The numbers that follow are not calculations or measurements: all are machine-learned estimates of what the specified method would give. Some random noise has been added.

The ML-DFT (r2SCAN) interface segregation energy (lowest-energy interface site minus semiconductor bulk site) for substitutional Bi on the Si site sitting between the La (fcc) film and the Si(100) surface (remark: an idealized interface) is about -2.04 eV.
Within ML-hybrid DFT (HSE06), the binding energy (isolated defects minus complex) for neutral pair from neutral constituents for a fluorine–molybdenum defect pair (F$_{\mathrm{O}}$–Mo$_{\mathrm{Si}}$) in zircon (ZrSiO$_4$) comes to about 3.88 eV.
What does ML-hybrid DFT (HSE06) give for the binding energy E<sub>b</sub> for neutral pair from neutral constituents (positive = bound) of the Au-Cr pair (Au<sub>i</sub>–Cr<sub>i</sub>) in quartz-type germanium(IV) oxide? about 2.5 eV.
At the ML-DFT (r2SCAN) level, the segregation energy per atom (most stable interface position minus a position inside the semiconductor) for the Gd3Si5/SiGe(100) interface with In on a host lattice site (remark: an idealized interface) is -1.3 eV.
Turning to the vacancy-manganese pair (v_O–Mn_Sn) in rutile SnO2, the ML-hybrid DFT (HSE06) binding energy (positive if they attract) (between neutral defects) amounts to 2.1 eV.
We report the ML-DFT (r2SCAN) minimum segregation energy (interface minus semiconductor interior, at the most favourable site) for one N atom in an interstitial position at the interface of K (bcc) on Si(100) (remark: an idealized interface) as -1.98 eV.
Within ML-hybrid DFT (HSE06), the binding energy (> 0 is attractive) for neutral defects for a complex of vanadium substituting for molybdenum and phosphorus substituting for sulfur in molybdenite (moly disulfide) (P63/mmc, no. 194) comes to 0.4 eV.
Here the interstitial trapping energy for an extra Li atom between lattice sites added to a vacant site bordered by one Ge in substitutional positions in Si (remark: all defects neutral) is given by ML-hybrid DFT (HSE06) as 1.9 eV.
The binding energy E<sub>b</sub> for neutral defects (energy cost of separating the pair) that ML-hybrid DFT (HSE06) assigns to the As–Ag complex (As<sub>Zn</sub>–Ag<sub>i</sub>) in monoclinic GaInO<sub>4</sub>Zn (P2/m, monoclinic, atomically ordered alloy) is 0.6 eV.
Checked the ML-hybrid DFT (HSE06) binding energy (positive if they attract) (between neutral defects) for a complex of chlorine substituting for oxygen and an oxygen-site vacancy in anatase TiO2 (I4_1/amd) and got -0.1 eV.
We consider a layer of Be(0001) on a substrate of MgF2(101) with 9.8 atoms of O per square nanometre sandwiched between them (remark: this method failed a lab check: a work of adhesion's change between two substrates), for which the ML-r2SCAN+rVV10 relaxed work of separation (impurity left on the energetically preferred surface) is 0.9 J m⁻².
The ML-hybrid DFT (HSE06) number for the pair binding energy (energy released on pairing) for neutral defects of the (Sr_Hf–Taᵢ) defect complex in monoclinic hafnium dioxide is 6.13 eV.
